Estimates only: a machine-learned model predicted what each named method would give, and no value below is a calculation or measurement. Some random noise has been added.

The ML-predicted HSE06 hybrid DFT result for the binding energy (> 0 is attractive) for neutral pair from neutral constituents of interstitial B next to interstitial Li in wurtzite GaN (P63mc) is 0.59 eV.
Turning to the Cl–Na complex (Cl_O–Na_i) in B4 zinc monoxide, the ML-predicted HSE06 hybrid DFT binding energy (positive if they attract) (between neutral defects) amounts to about -0.5 eV.
In the case of H on the S sublattice next to an adsorbed Cr atom in 1L WS2, the binding energy (drop in energy from two distant neutral defects to one neutral pair) from ML-predicted HSE06 hybrid DFT is 2.8 eV.
We consider P_N–Mn_i in zinc-blende boron nitride, for which the ML-predicted HSE06 hybrid DFT E_b (neutral pair from neutral constituents, isolated defects minus complex) is about 1.0 eV.
For the association energy (energy released on pairing) for neutral defects of the Ag_Mg–Ti_i complex in B1 magnesium monoxide, ML-predicted HSE06 hybrid DFT yields 6.51 eV.
Result for the Ag adatom and a single Na adatom on neighbouring sites in 1L MoS2, ML-predicted HSE06 hybrid DFT level, pair binding strength (energy by which the neutral pair lies below its separate neutral constituents): 1.2 eV.
